Neither calculated nor measured, every value below is a machine-learned model's estimate of what the named method would find. Some random noise has been added.

With the ML-estimated r2SCAN functional, the interface segregation energy (referenced to the dopant inside the semiconductor, negative if the best interface site attracts it) for a substitutional Sn atom at the interface between TiSi2 (C54) and Ge(001) (remark: an idealized interface) works out to -0.41 eV.
ML-estimated r2SCAN+rVV10 predicts the film-substrate work of separation (including relaxation, with the impurity remaining on the surface where it is more stable) for Pd(001) deposited over 4.3 atoms/nm² of O on MoO2(-101) (tugarinovite structure) (remark: this method has passed no lab check, and failed one on pairs that react) to be 1.6 J/m².
Within ML-estimated HSE06, the neutral binding energy (referenced to the two isolated neutral defects, positive if pairing is favoured) for substitutional Mg on the Ge site directly beside interstitial Mn in germanium comes to about 2.3 eV.
Question: For the C-on-Ge substitution at the interface that Ge(111) forms with YRh5 (remark: an idealized interface), what is the interfacial segregation energy (energy at the preferred interface site, taking the semiconductor interior as zero) in ML-estimated r2SCAN? Answer: -1.24 eV.
